| Formula | Functional | Remark | Result |
|---|---|---|---|
| amorphous Hf0.8Nd0.2O1.9 on GaN | ML-r2SCAN with hybrid band edges | a learned potential made the glass; this method failed a lab check; 4f levels left out | conduction band offset of Hf0.8Nd0.2O1.9 with respect to GaN 1.83 eV |
| ML WS2 channel with an a-Al0.7Zn0.3O1.35 dielectric | ML-r2SCAN with hybrid band edges | a learned potential made the glass; this method failed a lab check | conduction band offset of Al0.7Zn0.3O1.35 with respect to WS2 1.37 eV |